Estimates for ideal, clean interfaces

compound, functional, remark, work of separation [J/m²]
orthorhombic SrGa2Te4(010) with a hexagonal WSe2(0001) overlayer, ML-predicted r²SCAN+rVV10, -, 0.3
trigonal V6C5(0001) with a MAX-phase V2GaC(0001) overlayer, ML-predicted r²SCAN+rVV10, -, 6.83
Cmcm NbB(010) on P4/mmm NbIr(110), ML-predicted r²SCAN+rVV10, -, 5.11
tetragonal SnO(001) with a hexagonal close-packed Os(10-10) overlayer, ML-predicted r²SCAN+rVV10, this method failed a lab check: work of separation, 1.92
rhombohedral RbHoO2(10-11) with a body-centered cubic Li(100) overlayer, ML-predicted r²SCAN+rVV10, this method failed a lab check: work of separation, 0.86
Pm-3n Nb3Au(111) on Fm-3m SrF2(111), ML-predicted r²SCAN+rVV10, this method failed a lab check: work of separation, 1.53
hexagonal CdSe(10-10) with a tetragonal MnIr(110) overlayer, ML-predicted r²SCAN+rVV10, this method failed a lab check: work of separation, 1.65
R-3m RbTmO2(0001) on P2/c YTaO4(010), ML-predicted r²SCAN+rVV10, -, 0.27
orthorhombic V2MoO8(010) with an orthorhombic Ru5Si3(110) overlayer, ML-predicted r²SCAN+rVV10, this method failed a lab check: work of separation, 2.36
I-42d AgAlSe2(101) on Fd-3m ZnRh2O4(100), ML-predicted r²SCAN+rVV10, -, 1.85
Fm-3m Co2FeAl(110) on Pm-3n V3Si(110), ML-predicted r²SCAN+rVV10, -, 4.51
hexagonal BeO(11-20) with a tetragonal MoSi2(101) overlayer, ML-predicted r²SCAN+rVV10, this method failed a lab check: work of separation, 0.53
P63mc AlN(10-10) on P2/c ScNbO4(010), ML-predicted r²SCAN+rVV10, -, 2.16
cubic Na2S(110) with a cubic InSb(110) overlayer, ML-predicted r²SCAN+rVV10, -, 0.8
orthorhombic perovskite YScO3(100) with a CsCl-type YAg(100) overlayer, ML-predicted r²SCAN+rVV10, this method failed a lab check: work of separation, 1.84
cubic Sc3InN(100) with a face-centered cubic Rh(110) overlayer, ML-predicted r²SCAN+rVV10, -, 4.22
cubic LiCl(100) with a cubic TmAu(110) overlayer, ML-predicted r²SCAN+rVV10, this method failed a lab check: work of separation, 0.54
I4/mcm Ta2Si(101) on Pm-3m MgAu(111), ML-predicted r²SCAN+rVV10, -, 2.74
Im-3m Ra(110) on I41/amd LuPO4(100), ML-predicted r²SCAN+rVV10, this method failed a lab check: work of separation, 0.58
body-centered cubic Li(110) with a hexagonal Nb3Se4(10-10) overlayer, ML-predicted r²SCAN+rVV10, -, 1.65
Pm-3m RuAl(110) on Pm-3m HoRh(111), ML-predicted r²SCAN+rVV10, -, 3.5
orthorhombic SrSn(111) with a rhombohedral Ni3S2(10-11) overlayer, ML-predicted r²SCAN+rVV10, -, 1.22
cubic LaSb(100) with a 3C-Ag(111) overlayer, ML-predicted r²SCAN+rVV10, -, 1.26
C2/m CuAl(001) on Pnma SrHfO3(010), ML-predicted r²SCAN+rVV10, this method failed a lab check: work of separation, 1.8